| crystal | space group | system | method | remark | result |
|---|---|---|---|---|---|
| Cu2MgMn3O8 | P4332 | - | ML-HSE06 | - | electronic permittivity 10 |
| monolayer BiOCl on a VTe2 electrode | - | - | ML-r²SCAN+rVV10 | - | unrelaxed work of separation 0.2 J/m² |
| Li10Zn2Cd3Si5Te20 | P2/c | - | ML-r²SCAN | - | mean lattice thermal conductivity with one isotope of each element at 300 K by the Boltzmann equation in r2SCAN 0.8 W/(m K) |
| Na3KO2 | Ibam | interstitial H | ML-HSE06 | further charges may be stable | transition level above valence band (+1/0) 2.9 eV |
| EuHfO3Cl | C2/m | - | ML-r²SCAN and HSE06 | - | static permittivity 16 |
| hexagonal V2AlC(0001)/hexagonal CaIn2P2(0001) Schottky contact | - | - | ML-r²SCAN+rVV10 with HSE06 band edges | this method failed a lab check | electron barrier 1.2 eV |
| Sn0.4Zn0.4Al0.12Ga0.08O1.5 glass | - | - | ML-r²SCAN+rVV10 | a learned potential made the glass | formation energy -1.9 eV/atom |
| β-Al1.5In0.25Ga0.25O3/β-Al0.5In0.25Ga1.25O3, strained to β-Ga2O3 (001) | - | - | an ML model of a dielectric-dependent hybrid with spin–orbit coupling | this method failed a lab check | electron barrier from the first layer into the second -0.7 eV |